Rough figures, taken from calculations and perturbed at random

Calculations on F on O's site next to Nb on Ti's site in rutile TiO2 (space group P42/mnm) with approximate HSE06 (remark: sensitive to the host's soft mode) yield a binding energy of the complex for neutral defects (positive means attraction) of -0.37 eV.